Surrogate-model predictions

Pnma IrGe(011) on Fd-3m Ge(100) by ML-predicted r²SCAN+rVV10 (remark: this method failed a lab check: work of separation) -> work of separation 1.99 J/m²
Ru7B3(10-10) (P63mc) deposited on Ga2O3(01-12) (R-3c) by ML-predicted r²SCAN+rVV10 (remark: this method failed a lab check: work of separation) -> work of separation 1.94 J/m²
Mo3Ge(100) (Pm-3n) deposited on Nd(0001) (P63/mmc) by ML-predicted r²SCAN+rVV10 -> work of separation 3.06 J/m²
Ru2B3(10-11) (P63/mmc) deposited on ZrRu(110) (Pm-3m) by ML-predicted r²SCAN+rVV10 -> work of separation 5.08 J/m²
SrZrO3(110) (Pm-3m) deposited on Pb2OClF(010) (Cmme) by ML-predicted r²SCAN+rVV10 -> work of separation 0.88 J/m²
ZnAl2Se4(100) (I-4) deposited on ZnGa2Se4(001) (I-4) by ML-predicted r²SCAN+rVV10 -> work of separation 0.74 J/m²
Be(0001) (P63/mmc) deposited on SrBr2(100) (P4/n) by ML-predicted r²SCAN+rVV10 (remark: this method failed a lab check: work of separation) -> work of separation 0.46 J/m²
HfRu(100) (Pm-3m) deposited on BiCuS2(001) (Pnma) by ML-predicted r²SCAN+rVV10 (remark: this method failed a lab check: work of separation) -> work of separation 3.43 J/m²
Pnma SrNbO3(010) on Fd-3m LaRu2(100) by ML-predicted r²SCAN+rVV10 -> work of separation 3.22 J/m²
ZrSi2(001) (Cmcm) deposited on Mo3B2(100) (P4/mbm) by ML-predicted r²SCAN+rVV10 -> work of separation 4.38 J/m²
TiGe2(010) (Fddd) deposited on FePd(001) (P4/mmm) by ML-predicted r²SCAN+rVV10 -> work of separation 3.47 J/m²
film of Ni(111) on rock salt-structured TaC(001) by ML-predicted r²SCAN+rVV10 (remark: this method has passed no lab check, and failed one on pairs that react) -> work of separation 3.27 J/m²